Estimates, from a fitted model

For each compound: ML-estimated band gap energy [electron volts]; ML-estimated melting temperature [kelvin]; ML-estimated volume per atom [Å³]; ML-estimated bulk modulus [GPa]; ML-estimated highest optical phonon frequency [cm⁻¹]
LaCa2H7Pd: 1.41 1208 12.23 55 1395
KCu4Ga5Te12: 0.85 951 28.6 30.7 227
KLuS4: 2.50 1229 23.0 44.3 441
Sc5Cu6O4Se7: 1.35 1475 16.18 82 523
YFe0.25Cr0.75O3: 2.13 2239 11.11 192 705
Rb2KCuF6: 3.11 1003 16.76 37.9 516
ZrCdO3: 4.31 2092 12.91 159 653
Rb2OsBr5.87I0.13: 1.61 738 32.2 13.8 239
KI0.96Br0.04: 6.00 933 43.8 12.3 108
FeCoBr5: 2.24 583 27.7 15.1 280
TbScS3: 2.01 1742 21.0 84 359
Li2Cu3Ge4O12: 3.23 1374 11.01 88 888
In0.9Al0.1N: 1.30 1675 14.88 137 662
AlSb0.41P0.59: 1.79 1645 23.7 76 429
Tb2Te2CuMo2O14: 2.57 1300 14.17 68 944
Ge3I4Cl4: 3.21 343 34.7 10.7 313